Estimates, from a fitted model

# ML-estimated mean atomic volume [Å³]; ML-estimated Debye temperature [K]; ML-estimated formation enthalpy per atom [eV per atom]; ML-estimated thermal conductivity [W/(m K)]
Sr2Li3(SO)2 = 16.0 418 -2.2 3.60
Li2Fe2S12Mo3 = 21 257 -0.74 2.55
Tl0.06Cu2.94AsSe3S = 21 257 -0.19 1.71
Ba2SiSe4 = 30 186 -1.7 0.82
WS3 (tungsten trisulfide) = 21 212 -0.53 8.4
Mn0.94Co0.06O = 11.1 498 -2.0 5.5
Fe5Ti5O17 = 10.6 602 -2.6 5.6
KHfRbS3 = 29 197 -1.7 1.18
BaCuSe2 = 26 214 -1.2 0.91
Mn6Co16Ge7 = 11.9 414 -0.29 22.0
Ba2CdF6 (Fm-3m) = 16.5 282 -3.6 1.93
Y3GaN = 21 390 -1.1 21.2
NaSrPO5 (P3121) = 13.2 446 -2.8 1.62
Ta3.88Zr0.12Pd3Te16 = 27 159 -0.36 10.0
HgB7H4S3I2 = 17.8 179 -0.20 1.51
Ag4Co3 = 14.7 269 0.21 44.0
Sr2Mn3S6O18 = 13.6 355 -2.0 1.66
ScAl2Pt = 16.7 370 -1.0 25.9
Fe4Au2O9 = 11.2 386 -1.2 6.4
Eu2Au6P5 = 19.9 176 -0.50 8.8
H9SN2Cl3O2 = 11.7 262 -0.54 0.81
KCeTe2 = 38 166 -1.7 1.42
ZnSb2Cl1.85I0.15O3 = 19.8 220 -1.4 1.08
Mg11Br5O2 = 20 319 -1.4 4.80